Surrogate-model predictions for known or invented materials

compound, symmetry, case, method, remark, (0/-) CTL above the VBM [eV]
Ba3AlF9, Pnma, O at the F position, ML-HSE06, further charges may be stable, 3.57
ZrV16Cu2S17, C2/m, S vacancy, ML-HSE06, further charges may be stable, 1.11
InAlSb2, P-4m2, Cr at the In position, ML-HSE06, further charges may be stable, 0.38
BaZn2(AsO4)2, P2_1/c, N at the O position, ML-r2SCAN with HSE06 band edges, further charges may be stable, 2.93
Ba4N2HI, R-3m, N interstitial, ML-r2SCAN with HSE06 band edges, further charges may be stable, 1.47
CaGa2O4, P21/c, F on O's site, ML-HSE06, further charges may be stable, 4.11
Ca3Y2Sb4, P2_1, H interstitial, ML-HSE06, further charges may be stable, 0.05
SrMgZnF6, P-31c, Te at the F position, ML-HSE06, further charges may be stable, 4.71
HgCa5O6, I4/m, Li at the Ca position, ML-HSE06, further charges may be stable, 0.41
K2Cu2USe4, C2/m, Se vacancy, ML-DD-RSH-CAM, further charges may be stable, 1.89
Rb4Ra3H10, Cmce, H vacancy, ML-HSE06, further charges may be stable, 3.65
H3P4S3Br3, Pnma, H vacancy, ML-r2SCAN with HSE06 band edges, further charges may be stable, 1.71
Li2Ca4SiTe3, Pmmn, Si vacancy, ML-r2SCAN with HSE06 band edges, further charges may be stable, 1.28
Sr3InRhO6, R-3c, Cl at the O position, ML-r2SCAN with HSE06 band edges, further charges may be stable, 2.92
MgCdSe2, P3m1, N at the Se position, ML-HSE06, further charges may be stable, 0.37
Cu2BeSiSe4, I-42m, N at the Se position, ML-DD-RSH-CAM, further charges may be stable, 0.40
ScAlN2, Pmc2_1, Fe at the Sc position, ML-r2SCAN with HSE06 band edges, further charges may be stable, 2.97
Sr2Ta2O7, C2/m, N on O's site, ML-HSE06, further charges may be stable, 2.36
P, Cmce, C at a substitutional site, ML-HSE06, further charges may be stable, 0.03
BaV2SeO8, P21/c, V on Se's site, ML-HSE06, further charges may be stable, 2.71
BaAl4O7, Pmn2_1, N at the O position, ML-HSE06, further charges may be stable, 2.43
Cs2HgSiSe4, Pmn2_1, Cs vacancy, ML-HSE06, further charges may be stable, 0.40
La2CF2, P-3m1, C interstitial, ML-r2SCAN+rVV10 with HSE06 band edges, further charges may be stable, 1.40
Be2NbN3, C2/c, Fe at the Be position, ML-HSE06, further charges may be stable, 2.37